# Values estimated by a neural network for materials that may not exist (not first-principles results)

We ran ML-DFT-HSE06 on Ba16NS15 (Im-3m) and found that its predicted band gap is 1.03 eV. When crystalline Ti3Be on amorphous ZrO2 with 7 O/nm² between them is calculated with ML-DFT-r2SCAN (remark: a learned potential made the glass; this method failed a lab check), the metal gate effective work function is 3.64 eV. When LaZn3As3 (#148) is calculated with ML-DFT-r2SCAN, the r2SCAN electronic dielectric constant is 13.3. We ran an ML model of a dielectric-dependent hybrid + SOC on a BaTiO3/La0.5Y0.5ScO3 heterostructure grown on Na0.5Ag0.5NbO3(001) (remark: this method failed a lab check) and found that its conduction-band edge of the second layer above that of the first layer is 2.95 eV. When N2O5 (Cc) is calculated with ML-r2SCAN+rVV10, the bulk modulus K is 11.9 GPa. When Mg4HfO6 (R-3c) (at 300 K) is calculated with ML-DFT-r2SCAN, the kL (no isotope scattering) is 2.50 W/m·K. When BaYZn6Se5F7 (P-1) is calculated with ML-DFT-HSE06, the high-frequency dielectric constant ε∞ is 4.10. We ran an ML model of the study of adsorption in HSE06+D4 (starting from r2SCAN's structures) on a (121)-oriented ordered Na1.5K0.5O surface (#72) and found that its OH adsorption energy (HSE06+D4) is 0.04 eV. When P63/mmc PtSb(10-11) on Cmcm La3TaO7(110) is calculated with ML-r2SCAN+rVV10 with HSE06 band edges (remark: this method failed a lab check), the electron barrier height is 2.54 eV. We ran ML-DFT-r2SCAN on BaYPt2P2 (#52) and found that its elastic shear modulus is 44.8 GPa. When Sr6FeTi3O14 (P4mm) is calculated with ML-r2SCAN+U+rVV10, the formation enthalpy is -3.20 eV atom⁻¹. We ran ML-DFT-r2SCAN on amorphous Zn0.84Si0.16O1.16 (remark: a learned potential made the glass) and found that its static dielectric constant is 10.8. We ran ML-DFT-r2SCAN on Hf6PtP2 (P-62m) and found that its bulk modulus K is 158 GPa. When amorphous Ni0.67Ti0.17P0.16 is calculated with ML-DFT-r2SCAN (remark: a learned potential made the glass), the formation energy per atom (E_form) is -0.45 eV atom⁻¹. When 1T′-TiSe2 bilayer is calculated with ML-r2SCAN+rVV10 (remark: this method failed a lab check), the interlayer separation energy is 0.329 J/m2. When Ta8Al2Bi (#12) is calculated with ML-DFT-r2SCAN, the predicted band gap is 0.00 eV.